Estimates, from a fitted model

For each compound: ML-estimated band gap [eV]; ML-estimated high-frequency dielectric constant; ML-estimated formation enthalpy per atom [eV per atom]
Sr2CaSb2 | 1.47 7.8 -1.15
Sb2O1.55Se1.45 | 1.57 10.2 -0.83
Ga1.94Bi0.06O3 | 4.76 3.71 -2.22
FeO2Na2 | 2.01 3.23 -1.60
WSnScO6 | 3.54 4.77 -2.58
Bi8CsKSe13 | 0.53 14.2 -0.47
Mg0.4Sb0.6 (Fm-3m) | 0.72 17.0 -0.30
GaTe0.05Se0.95 | 2.02 7.4 -0.84
Na0.08Ag0.92GaO2 | 2.89 4.65 -1.49
CrSe0.03S0.97Br | 1.45 7.1 -0.97
W2EuLiO8 | 3.83 4.14 -2.68
YKSiS4 | 3.63 4.55 -1.66
Ga0.8Fe0.2P | 1.13 11.9 -0.45
SnBeP2 | 1.63 9.5 -0.28
KMn0.8Zn0.2Bi | 0.34 10.5 -0.34
VO3 | 1.83 5.4 -2.12
Te0.63Se0.37 | 0.80 18.6 -0.03
Ag2Se0.9O0.1 | 0.50 10.6 -0.13
In0.05Al0.95As | 2.23 8.3 -0.57
Cd3Te2W0.04Mo0.96O10 | 3.80 4.04 -1.49
Ti3Pr2BaO10 | 3.30 5.01 -3.52
Hg0.2H1.8 (P63/mmc) | 6.21 3.09 0.31
RuSi0.4Ge0.6 | 0.20 28.2 -0.48
Al2SeO6 (P42/mnm) | 5.11 3.51 -2.28
KAl0.37Te1.63O6 | 2.24 3.53 -1.58
Tb2CBr2 | 0.57 7.1 -1.54
In2MnSe2S2 | 2.07 6.1 -0.78
RbSbS1.96Se0.04 | 2.03 5.4 -0.79
BaCaSO | 3.91 4.12 -2.74
HgK2Se2 | 2.38 4.46 -0.97
GeO1.6Se0.4 | 3.66 3.48 -1.58
Y2MoSe2SO8 | 2.67 4.05 -2.28